# A fitted model's guesses (not simulated directly)

Compound & Space group & System & Functional & Remark & Result \\
\hline
Sr2LaCoO5 & P21/m & (112) surface, from the bulk band edges & ML-hybrid DFT (HSE06) & - & IP 5.41 eV \\
ScLa3Sb2 & Immm & - & ML-DFT (r2SCAN) & - & resistivity ρ at 300 K 82 micro-ohm cm \\
C5H4F2O7Te & P21/c & - & ML-r²SCAN+rVV10 & - & hole eff. mass 5.9 m0 \\
Pt4PdS8 & R-3m & - & ML-DFT (r2SCAN) & - & bulk modulus 67 GPa \\
RuAgIrLa2 & P2_1/m & (10-1) surface plane & ML-DFT (r2SCAN) & - & electron work function 2.74 eV \\
a-Si0.47Ca0.2B0.19Ta0.14ON0.52 & - & - & ML-r²SCAN+rVV10 & a learned potential made the glass & E 93 GPa \\
Fe13O20 & P2_1/c & - & ML-r²SCAN+U & without LO-TO splitting & maximum zone-center phonon frequency (no LO-TO splitting) 707 cm-1 \\
Cs2MgSnTe4 & I-42m & - & ML-r²SCAN+rVV10 & - & predicted energy band gap 1.38 eV \\